README: all listed values are machine-learned estimates of what the stated method would give and should not be cited as calculations or measurements. Some random noise has been added.

What does ML-predicted r2SCAN give for the segregation energy (dopant energy at the best interface site minus that inside the semiconductor) of an interstitial B atom in the interfacial region of Hf (hcp)/Si(110) (remark: an idealized interface)? -4.5 eV.
Note on N on a host lattice site placed at the YC2-on-Si(110) interface (remark: an idealized interface): interfacial segregation energy with ML-predicted r2SCAN is -2.5 eV.
System: Sn occupying one Si site at the interface between VRh3 and Si(111) (remark: an idealized interface); functional: ML-predicted r2SCAN; bulk-to-interface transfer energy (dopant energy at the best interface site minus that in the semiconductor): about -0.1 eV.
What does ML-predicted r2SCAN give for the segregation energy per atom (most stable interface position minus a position inside the semiconductor) of an interstitial Cl atom at the buried interface of PtGe (MnP type)-covered Si(001) (remark: an idealized interface)? -1.8 eV.
As for the Fe interstitial at the plane of contact between TaC and Si(110) (remark: an idealized interface), the bulk-to-interface transfer energy (dopant energy at the best interface site minus that in the semiconductor) with ML-predicted r2SCAN comes out at -2.68 eV.
The segregation energy for an extra Ta atom between lattice sites at the interface that Si(001) forms with Ba (remark: an idealized interface), according to ML-predicted r2SCAN, is -0.3 eV.
The ML-predicted r2SCAN value of the interfacial segregation energy for Sn substituting for Si sitting between the IrSi film and the Si(110) surface (remark: an idealized interface) is -0.7 eV.
The ML-predicted r2SCAN functional places the segregation energy (dopant energy at the best interface site minus that inside the semiconductor) for Pb on Si(001) with Sn on the Si sublattice at the interface (remark: an idealized interface) at -0.8 eV.
